Surrogate-model predictions

P63/mmc Ti(0001) on Fm-3m Ag(110) was studied in ML-r²SCAN+rVV10, where its ideal work of separation equals 2.93 J/m^2.

orthorhombic FeB(110)/cubic Pd(100) was studied in ML-r²SCAN+rVV10, where its ideal work of separation equals 3.81 J/m^2.

Within ML-r²SCAN+rVV10, hexagonal Ti<sub>2</sub>GaC(0001)/orthorhombic ZrPtGe(001) is found to have an ideal work of separation of 4.51 J/m^2.

Within ML-r²SCAN+rVV10, tetragonal V<sub>3</sub>S(110)/tetragonal Mo<sub>2</sub>N(001) is found to have an ideal work of separation of 3.17 J/m^2.

Within ML-r²SCAN+rVV10, rhombohedral Ba<sub>2</sub>NF(01-12)/monoclinic GdTaO<sub>4</sub>(010) is found to have an ideal work of separation of 0.44 J/m^2.

Within ML-r²SCAN+rVV10, cubic Nb(100)/cubic NaBr(110) (remark: this method failed a lab check: work of separation) is found to have an ideal work of separation of 0.68 J/m^2.

Within ML-r²SCAN+rVV10, Pd(001) on B-ended MgB2(0001) (aluminium diboride structure) (remark: this method has passed no lab check, and failed one on pairs that react) is found to have an ideal work of separation of 4.42 J/m^2.

tetragonal Pt<sub>2</sub>Si(112)/cubic RbCl(110) was studied in ML-r²SCAN+rVV10 (remark: this method failed a lab check: work of separation), where its ideal work of separation equals 0.41 J/m^2.

Within ML-r²SCAN+rVV10, W(111) (Im-3m)/monoclinic PbTi<sub>3</sub>O<sub>7</sub>(001) (remark: this method failed a lab check: work of separation) is found to have an ideal work of separation of 2.49 J/m^2.

tetragonal YB<sub>4</sub>(100)/orthorhombic BaBr<sub>2</sub>(001) was studied in ML-r²SCAN+rVV10 (remark: this method failed a lab check: work of separation), where its ideal work of separation equals 0.72 J/m^2.

tetragonal ZrSiS(001)/monoclinic TaON(100) was studied in ML-r²SCAN+rVV10 (remark: this method failed a lab check: work of separation), where its ideal work of separation equals 1.34 J/m^2.

HfO<sub>2</sub>(210) (Pca2<sub>1</sub>)/hexagonal AlN(11-20) was studied in ML-r²SCAN+rVV10, where its ideal work of separation equals 2.1 J/m^2.

Within ML-r²SCAN+rVV10, Ir(001) on Ta-ended TaN(10−11) (tungsten carbide structure) (remark: this method has passed no lab check, and failed one on pairs that react) is found to have an ideal work of separation of 5.92 J/m^2.

Within ML-r²SCAN+rVV10, orthorhombic NiSb<sub>2</sub>(110)/cubic Cu(110) is found to have an ideal work of separation of 2.54 J/m^2.

Within ML-r²SCAN+rVV10, cubic TmMg(100)/cubic ErMg(111) is found to have an ideal work of separation of 2.27 J/m^2.

hexagonal YSF(0001)/tetragonal CuGaSe<sub>2</sub>(110) was studied in ML-r²SCAN+rVV10, where its ideal work of separation equals 0.32 J/m^2.

cubic ZrB<sub>12</sub>(110)/cubic LiCl(100) was studied in ML-r²SCAN+rVV10 (remark: this method failed a lab check: work of separation), where its ideal work of separation equals 0.63 J/m^2.

Pm-3m LaCd(110) on P4/mbm Ta3B2(110) was studied in ML-r²SCAN+rVV10, where its ideal work of separation equals 2.95 J/m^2.

orthorhombic InGaN<sub>2</sub>(100) [wurtzite (11-20)]/cubic Rb<sub>2</sub>Te(110) was studied in ML-r²SCAN+rVV10, where its ideal work of separation equals 0.66 J/m^2.

C2/m Pt3Si(11-1) on Pm-3m HfIr3(110) was studied in ML-r²SCAN+rVV10, where its ideal work of separation equals 4.41 J/m^2.

Within ML-r²SCAN+rVV10, cubic PdAs<sub>2</sub>(111)/hexagonal Sr(10-10) is found to have an ideal work of separation of 2.65 J/m^2.

Within ML-r²SCAN+rVV10, monoclinic ZrS<sub>3</sub>(001)/cubic GaN(110) is found to have an ideal work of separation of 0.34 J/m^2.

Within ML-r²SCAN+rVV10, Pt3Sn(111) on Ti-ended TiB2(0001) (aluminium diboride structure) (remark: this method has passed no lab check, and failed one on pairs that react) is found to have an ideal work of separation of 5.18 J/m^2.

F-43m CdS(100) on P63/mmc Sc2O2S(0001) was studied in ML-r²SCAN+rVV10, where its ideal work of separation equals 0.43 J/m^2.

Cmc21 HfGeTe4(010) on P213 ZrOS(110) was studied in ML-r²SCAN+rVV10, where its ideal work of separation equals 0.32 J/m^2.

Mo(110) on top of LaInO<sub>3</sub>(001) (orthorhombic perovskite type) was studied in ML-r²SCAN+rVV10 (remark: this method failed a lab check: a work of adhesion's change between two substrates), where its ideal work of separation equals 2.58 J/m^2.

Pt<sub>3</sub>Sn(111) on top of TiN(001) (rock salt type) was studied in ML-r²SCAN+rVV10 (remark: this method has passed no lab check, and failed one on pairs that react), where its ideal work of separation equals 2.12 J/m^2.

Within ML-r²SCAN+rVV10, tetragonal CoSn<sub>2</sub>(110)/tetragonal IrO<sub>2</sub>(101) is found to have an ideal work of separation of 2.36 J/m^2.

cubic Fe(110)/orthorhombic Sr<sub>2</sub>GeSe<sub>4</sub>(100) was studied in ML-r²SCAN+rVV10 (remark: this method failed a lab check: work of separation), where its ideal work of separation equals 1.18 J/m^2.

rhombohedral HgIn(10-14)/cubic Al(110) was studied in ML-r²SCAN+rVV10, where its ideal work of separation equals 1.32 J/m^2.

Within ML-r²SCAN+rVV10, cubic Rh(111)/tetragonal YSi<sub>2</sub>(103) is found to have an ideal work of separation of 4.04 J/m^2.

Within ML-r²SCAN+rVV10, trigonal Ti<sub>6</sub>O(0001)/orthorhombic Ga(001) is found to have an ideal work of separation of 3.44 J/m^2.